ML-r2SCAN+rVV10 gives ML phosphorene/Pd(111) an unrelaxed W_sep of 2.81 J m⁻².

ML-r2SCAN+rVV10 gives the (001) surface of Mg2OsO4 [I4/mmm] a specific surface energy of 1.09 J m⁻².

ML-HSE06 with spin–orbit coupling predicts that Hg0.5Cd0.5S/Ge0.96875Sn0.03125 on InP(110) (remark: this method failed a lab check) has a CBO (Ge0.96875Sn0.03125 relative to Hg0.5Cd0.5S) of 0.25 eV.

ML-r2SCAN+U gives Bi2CoO6Sn [P21, no. 4] an estimated E_gap of 2.87 eV.

ML-r2SCAN with HSE06 band edges gives the Si(111)/LaRh2 interface, with Al segregation (remark: this method failed a lab check) a Φ_Bn of 0.60 eV.

an ML model of the study of a defect (r2SCAN, against HSE06's band edges) predicts that Mg on Li's site in LiB3 [P4/mbm] (remark: further charges may be stable) has a ΔH_f of the defect at E_F = E_VBM + E_g/2 in its most favorable growth limit of 0.97 eV.

ML-DFT-r2SCAN gives Cs2HgMg2Te3S [C2] (temperature: 300) a Tr(κ_L)/3 of the isotopically pure material at 300 K (BTE, r2SCAN functional) of 0.39 W m⁻¹ K⁻¹.

ML-DFT-r2SCAN gives the a-SiO2/a-HfO2 interface with Ga–Cs oxide interlayer (cation ratio 75:25) (remark: a learned potential made the glass; this method failed a lab check; the HfO2 is largely crystalline) a V_th shift of -0.537 V.

ML-DFT-HSE06 predicts that Sr3Ga3W2N9 [Pmn21] has an estimated E_gap of 3.52 eV.

ML-r2SCAN+rVV10 with HSE06 band edges gives Fm-3m Pd(100) on Ibam Ba2ZnSb2(010) (remark: this method failed a lab check) a Φ_Bn of 0.20 eV.

ML-DFT-r2SCAN gives a (110) slab of strontium molybdate(VI) [I41/a, no. 88] (from the bulk band edges) an IP of 7.62 eV.

ML-DFT-HSE06 predicts that ClF2Hg2I [P4/nmm, no. 129] has an estimated E_gap of 2.03 eV.

ML-r2SCAN+rVV10 with HSE06 band edges gives TiN(001) in contact with LiCl(001) a Φ_Bn of 2.56 eV.

ML-DFT-r2SCAN gives amorphous W72Al16Pb6Nb6 oxide (remark: a learned potential made the glass) an ε_s of 9.6.

ML-r2SCAN+rVV10 gives an Ir(111) (Fm-3m)/Sb2Te(0001) (P-3m1) junction (remark: this method failed a lab check) a W_sep of 2.00 J m⁻².

ML-DFT-HSE06 predicts that the (100) Li4O5S surface [C2/c, no. 15] (from the bulk band edges) has an IP of 6.73 eV.

ML-r2SCAN with HSE06's shift predicts that Sn–In–Zn–W–O glass (12.2 at.% Sn, 11.8 at.% In, 6.8 at.% Zn, 5 at.% W and 64.1 at.% O) (remark: a learned potential made the glass; this method failed a lab check) has an estimated Tauc band gap of 3.03 eV.

ML-r2SCAN+rVV10 gives an YSi2(001) (I41/amd)/CaBr2(110) (Pnnm) junction (remark: this method failed a lab check) a W_sep of 0.29 J m⁻².

ML-DFT-r2SCAN gives AlAuV [P4/nmm, no. 129] a plasma frequency of 3.96 eV.

ML-r2SCAN+rVV10 gives MoLaBO glass (atomic ratio Mo:La:B:O = 24:15:55:6, 2.915 g/cc) (remark: a learned potential made the glass) a formation energy of -0.24 eV atom⁻¹.

ML-DFT-r2SCAN gives ordered Hf0.5Ti0.5O2 [P21, no. 4] a r2SCAN high-frequency relative permittivity of 5.71.

an ML model of the study of a defect (r2SCAN+rVV10, against HSE06's band edges) gives a Co interstitial (Co(i)) in Ga3InO9Y2 [P4/mnc, no. 128] (remark: further charges may be stable) a ΔH_f of the defect at E_F = E_VBM + E_g/2 in its most favorable growth limit of 1.62 eV.

ML-DFT-r2SCAN predicts that the Ag_Sn–Sn_Ag double antisite in AgLaSn [Pmmn, no. 59] (charge: 0) has a defect formation energy E_form of a closely spaced antisite pair of 1.13 eV.

ML-r2SCAN with HSE06's shift gives amorphous Ge25Ag23Sb52 (remark: a learned potential made the glass; this method failed a lab check) an estimated Tauc band gap of 0.27 eV.